Estimates, from a fitted model

# ML-estimated formation enthalpy [eV per atom]; ML-estimated volume per atom [Å³ per atom]; ML-estimated shear modulus [GPa]; ML-estimated thermal conductivity [W/mK]; ML-estimated bulk modulus [GPa]
CaMnN3 -0.50 12.48 47.8 5.9 91
Er3Zr -0.08 28.6 27.9 10.9 50
BaO3 -1.6 15.58 25.0 1.58 60
TiPd2Si -0.75 14.40 40.6 8.4 165
Gd3Tl2 -0.48 28.6 23.8 1.86 53
orthorhombic CaSnS3 (No. 62) -1.3 22.1 29.0 1.22 61
CoCl3 -0.9 21.5 13.6 1.89 23.1
Ba2HfH2O5 -2.8 14.09 34.6 1.98 74
LiHgSBr -0.9 24.5 9.8 0.68 25.0
K2TlCo2PF12 -2.7 14.76 18.2 1.12 37.0
La4As2Se9 -1.5 26.3 26.5 0.85 52
TbBSe3 -1.2 22.2 24.7 1.55 57
BiS0.27Se0.73I -0.37 31.5 11.8 0.58 23.3
SeI4 0.03 40.2 5.3 0.62 9.8
Rb3WNO3 -1.8 21.9 11.7 0.94 27.7
Hf2Pt -0.9 19.46 58 12.5 166
TiTa -0.02 17.75 31.5 16.5 138
InRh2 -0.29 15.51 58 16.6 184
Cd3In5 -0.03 24.2 9.0 65 44.3
NbAl1.03Cu0.97 -0.33 14.82 83 16.8 160
Yb2Ti2S7 (Fd-3m) -1.8 20.1 36.8 1.04 82
RbWClO6 -1.2 16.46 12.9 1.13 24.5
VAlO4 -2.8 11.49 68 4.45 120
PCl5 -0.75 28.0 4.45 1.23 7.5